Estimates, from a fitted model

For each compound: ML-estimated shear modulus [GPa]; ML-estimated hardness [GPa]; ML-estimated characteristic Debye temperature [K]; ML-estimated bulk modulus B [GPa]
Fe0.99Mn0.01O2H2 (P-3m1) = 29.3 3.04 442 49
CaFeOTe = 27.7 2.90 266 58
ErLa₆Sn₆ = 30.5 2.55 216 58
Cd₂GeH₂O₅ = 23.3 3.36 303 68
B₅CuS₁₀Tl₃ = 12.8 1.90 205 27
TaTi₂ = 27.4 3.30 196 120
BiGe₂O₄ = 34.5 5.5 299 61
Al₂BaGd₂O₇ = 94 10.3 506 160